Estimates, from a fitted model

For each compound: ML-estimated Debye temperature [kelvins]; ML-estimated formation enthalpy per atom [eV per atom]; ML-estimated melting point [kelvin]; ML-estimated volume per atom V₀ [Å^3]
BaMnGe3 (I4mm) is 257 -0.42 1200 22.0
CeCo6SiB2C2 is 521 -0.40 1700 10.42
Li3HoN2 is 565 -1.0 1500 10.90
SrSn2Pd2 is 198 -0.77 1300 22.9
SrAlSn is 225 -0.51 1300 28.8
CaPt3 is 257 -0.68 2000 16.85
Zr3P is 306 -1.0 2100 19.79
Ga20Mo4O is 284 -0.23 950 17.88